# Machine-learning estimates for possibly hypothetical materials

When the (100) face of W₃B₂ (Cmmm) is calculated with ML-DFT-r2SCAN, the work function Φ is 4.64 eV. We ran ML-r2SCAN+rVV10 on the (001) face of Sc₆Zr₃BaGe₅ (P2₁) and found that its work function Φ is 2.23 eV.